Surrogate-model predictions for real and hypothetical materials (not calculations):

GeO5Sc2 in C2/c; ML-hybrid DFT (HSE06); optical birefringence 0.03